BiTaO4 (C2), interstitial H by ML-hybrid DFT (HSE06) (remark: further charges may be stable) -> E(0/+) - E_VBM 3.63 eV
TbErAg2Se4 (Cmm2), zirconium atom occupying a terbium lattice site (Zr_Tb) by ML-DD-RSH-CAM (remark: further charges may be stable; 4f levels left out) -> E(0/+) - E_VBM 1.33 eV
LaCuO2 (R-3m), magnesium atom occupying a copper lattice site (Mg_Cu) by ML-r2SCAN with HSE06 band edges (remark: further charges may be stable) -> E(0/+) - E_VBM 2.63 eV
BeS (P63mc), interstitial lithium (Li_i) by ML-r2SCAN with HSE06 band edges (remark: further charges may be stable) -> E(0/+) - E_VBM 4.23 eV
ZrO2 (P21/c), Ta on Zr's site by ML-hybrid DFT (HSE06) (remark: further charges may be stable) -> E(0/+) - E_VBM 4.46 eV
K6Si2O7 (P21/c), chlorine atom occupying an oxygen lattice site (Cl_O) by ML-r2SCAN with HSE06 band edges (remark: further charges may be stable) -> E(0/+) - E_VBM 4.14 eV
FeCoAs3Te (P21), Nd on Te's site by ML-hybrid DFT (HSE06) (remark: further charges may be stable; 4f levels left out) -> E(0/+) - E_VBM 0.27 eV
LaZn2NbN4 (Pmn21), vacancy on the nitrogen sublattice (V_N) by ML-r2SCAN with HSE06 band edges (remark: further charges may be stable) -> E(0/+) - E_VBM 2.44 eV
SrHfS3 (Pmc21), S on Sr's site by ML-r2SCAN with HSE06 band edges (remark: further charges may be stable) -> E(0/+) - E_VBM 0.65 eV
tetragonal Sr2MgWO6, chlorine atom occupying an oxygen lattice site (Cl_O) by ML-r2SCAN with HSE06 band edges (remark: further charges may be stable) -> E(0/+) - E_VBM 3.71 eV
YC2 (P21/c), vacancy on the carbon sublattice (V_C) by ML-hybrid DFT (HSE06) (remark: further charges may be stable) -> E(0/+) - E_VBM 0.75 eV
NaHoP2O7 (P21/c), interstitial H by ML-r2SCAN with HSE06 band edges (remark: further charges may be stable; 4f levels left out) -> E(0/+) - E_VBM 4.46 eV
BaSnO3 (Pm-3m), interstitial Zn by ML-DD-RSH-CAM (remark: further charges may be stable) -> E(0/+) - E_VBM 3.59 eV
Al7BN8 (Cm), boron on the aluminum site (B_Al) by ML-r2SCAN with HSE06 band edges (remark: further charges may be stable) -> E(0/+) - E_VBM 0.95 eV
ordered CdTe0.875S0.125 (F-43m), sulfur on the cadmium site (S_Cd) by ML-DD-RSH-CAM (remark: further charges may be stable) -> E(0/+) - E_VBM 0.36 eV
Sr2CaP2 (Ibam), hafnium atom occupying a calcium lattice site (Hf_Ca) by ML-r2SCAN+rVV10 with HSE06 band edges (remark: further charges may be stable) -> E(0/+) - E_VBM 1.63 eV
Rb2Pd3Se4 (Fddd), As on Se's site by ML-r2SCAN+rVV10 with HSE06 band edges (remark: further charges may be stable) -> E(0/+) - E_VBM 0.14 eV
Na14CdHgS9 (Pnn2), vacancy on the sulfur sublattice (V_S) by ML-DD-RSH-CAM (remark: further charges may be stable) -> E(0/+) - E_VBM 2.37 eV
CaSb2F12 (P-1), vacancy on the fluorine sublattice (V_F) by ML-r2SCAN+rVV10 with HSE06 band edges (remark: further charges may be stable) -> E(0/+) - E_VBM 4.93 eV
Ra2AlSnP (P21/m), aluminum on the radium site (Al_Ra) by ML-r2SCAN+rVV10 with HSE06 band edges (remark: further charges may be stable) -> E(0/+) - E_VBM 0.41 eV
Cu2CdSiTeSe3 (Cm), molybdenum atom occupying a silicon lattice site (Mo_Si) by ML-hybrid DFT (HSE06) (remark: further charges may be stable) -> E(0/+) - E_VBM 0.29 eV
ordered Ga0.5Al0.5As (I-42d), vanadium atom occupying an aluminum lattice site by ML-r2SCAN with HSE06 band edges (remark: further charges may be stable) -> E(0/+) - E_VBM 0.07 eV
LaInO3 (Pnma), fluorine atom occupying an oxygen lattice site (F_O) by ML-hybrid DFT (HSE06) (remark: further charges may be stable) -> E(0/+) - E_VBM 4.32 eV
Na4SrSi3O9 (R32), vacancy on the oxygen sublattice (V_O) by ML-hybrid DFT (HSE06) (remark: further charges may be stable) -> E(0/+) - E_VBM 2.96 eV
YCu5S4 (Immm), F on S's site by ML-DD-RSH-CAM (remark: further charges may be stable) -> E(0/+) - E_VBM 1.64 eV
MgHg2CdTe4 (I-42m), Pm on Hg's site by ML-hybrid DFT (HSE06) (remark: further charges may be stable; 4f levels left out) -> E(0/+) - E_VBM 1.13 eV
SrGa2O4 (Pnma), O vacancy by ML-r2SCAN with HSE06 band edges (remark: further charges may be stable) -> E(0/+) - E_VBM 3.46 eV
Mg2Ti3O8 (P63mc), niobium atom occupying a titanium lattice site (Nb_Ti) by ML-r2SCAN with HSE06 band edges (remark: further charges may be stable) -> E(0/+) - E_VBM 3.62 eV
chalcopyrite CuBS2, chromium atom occupying a copper lattice site (Cr_Cu) by ML-DD-RSH-CAM (remark: further charges may be stable) -> E(0/+) - E_VBM 1.58 eV
SrLaCuTe3 (P21/m), niobium atom occupying a tellurium lattice site (Nb_Te) by ML-hybrid DFT (HSE06) (remark: further charges may be stable) -> E(0/+) - E_VBM 0.44 eV
Rb2FeScO4 (P-3m1), rubidium on the iron site (Rb_Fe) by ML-r2SCAN with HSE06 band edges (remark: further charges may be stable) -> E(0/+) - E_VBM 1.05 eV
Sr3(PO4)2 (R-3m), carbon atom occupying an oxygen lattice site (C_O) by ML-hybrid DFT (HSE06) (remark: further charges may be stable) -> E(0/+) - E_VBM 3.14 eV